Machine-learning estimates, not calculations

ML-r2SCAN+rVV10 run on L12 Ni3Si(111)/orthorhombic K2PtS2(001) interface (remark: this method failed a lab check: work of separation) finished: work of separation = 0.6 J/m²